ML-r2SCAN gives Cu<sub>3</sub>RuRh<sub>3</sub>O<sub>12</sub> (Pmmm) a cohesive energy of 4.46 eV/atom.
ML-r2SCAN+rVV10 predicts that Sr<sub>3</sub>SnSe<sub>4</sub> (Pm-3m) has a cohesive energy of 4.40 eV/atom.
ML-r2SCAN predicts that ScZn<sub>2</sub>Ga<sub>2</sub> (P4/nmm) has a cohesive energy of 2.86 eV/atom.
ML-r2SCAN gives UO2Ir3 (C2/m) a cohesive energy of 6.76 eV/atom.
ML-r2SCAN gives SrMg(CO<sub>3</sub>)<sub>2</sub> (P-43m) a cohesive energy of 5.81 eV/atom.
ML-r2SCAN gives Rb<sub>2</sub>Ag<sub>2</sub>TiTe<sub>6</sub> (P-31m) a cohesive energy of 2.97 eV/atom.
ML-r2SCAN gives LaHf<sub>8</sub>Mg<sub>3</sub>Pt<sub>12</sub> (P-3m1) a cohesive energy of 6.43 eV/atom.
ML-r2SCAN+rVV10 predicts that Si<sub>11</sub>H<sub>9</sub>CdN<sub>7</sub>O<sub>4</sub> (P-1) has a cohesive energy of 4.92 eV/atom.